Surrogate-model predictions

| Crystal | Functional | Remark | Work of separation W_sep [J/m^2] |
|---|---|---|---|
| body-centered tetragonal In(110) deposited on tetragonal TiAl(101) | surrogate r²SCAN+rVV10 | - | 2.04 |
| Fm-3m Co2MnSi(111) on P-3m1 Co2AlSi2(0001) | surrogate r²SCAN+rVV10 | - | 5.46 |
| orthorhombic ZrGe2(001) deposited on tetragonal Ir3Si(001) | surrogate r²SCAN+rVV10 | - | 4.07 |
| tetragonal FeNi(001) deposited on β-PbF2(110) | surrogate r²SCAN+rVV10 | this method failed a lab check: work of separation | 1.14 |
| tetragonal Mo3B2(100) deposited on tetragonal Nb3B2(100) | surrogate r²SCAN+rVV10 | - | 7.89 |
| wurtzite-derived Mg2PN3(100) deposited on cubic Ba2MgWO6(100) | surrogate r²SCAN+rVV10 | - | 1.44 |
| hexagonal Ru(0001) deposited on rhombohedral InSe(0001) | surrogate r²SCAN+rVV10 | this method failed a lab check: work of separation | 1.2 |
| cubic CsF(100) deposited on rhombohedral KLaS2(10-14) | surrogate r²SCAN+rVV10 | - | 0.63 |
| cubic La(100) deposited on tetragonal CuBSe2(110) | surrogate r²SCAN+rVV10 | this method failed a lab check: work of separation | 1.66 |
| cubic AgBr(110) deposited on SnSe(010) (Cmcm) | surrogate r²SCAN+rVV10 | - | 0.54 |
| tetragonal MoSi2(110) deposited on L21 Co2FeAl(111) | surrogate r²SCAN+rVV10 | - | 4.13 |
| hexagonal LaCu2(0001) deposited on orthorhombic Ni2Ge(101) | surrogate r²SCAN+rVV10 | - | 2.75 |